Estimates for ideal, clean interfaces

At the estimated r2SCAN+rVV10 level, cubic RbGeI3 (110) on top of cubic ScNiSb (110) shows a work of separation of 1.27 J/m².
According to estimated r2SCAN+rVV10, Li(110) on MoN-ended MoN(11−20) (δ-MoN structure) (remark: this method has passed no lab check, and failed one on pairs that react) has a work of separation of 2.4 J/m².